## Mg2C in Fm-3m, Al on Mg's site
ML-DFT-HSE06 results
remark: further charges may be stable
ε(+/0) − E_v: 1.36 eV

## Ca3Co2O6 in C2/c, neutral O vacancy, O-rich
ML-DFT-r2SCAN results
ΔE_f: 2.97 eV

## amorphous Se-Sb-As (33 at.% Sb and 8 at.% As, balance Se)
ML-r²SCAN+rVV10 results
remark: a learned potential made the glass
volumetric mass density: 5.10 g/cc

## amorphous Se-Co-Ag (22 at.% Co and 19 at.% Ag, balance Se)
ML-r²SCAN+rVV10 results
remark: a learned potential made the glass
volumetric mass density: 6.33 g/cc

## ScZr3B in Pm-3m, (110) surface
ML-DFT-r2SCAN results
E_vac − E_F: 3.16 eV

## A-Nd₂O₃(0001)/orthorhombic thallium fluoride (100)
ML-r²SCAN+rVV10 with HSE06 band edges results
remark: 4f levels left out
valence-band offset (Nd₂O₃ minus TlF): -0.22 eV

## amorphous SiBON (34.48 at.% Si, 0.7 at.% B, 54.45 at.% O and 10.37 at.% N)
ML-r²SCAN with HSE06's shift results
remark: a learned potential made the glass; this method failed a lab check
estimated Tauc gap: 6.04 eV

## C₅H₄ClNO₃S (11-3) surface in P2₁/c
ML-RPBE results
N adsorption energy (RPBE): 2.31 eV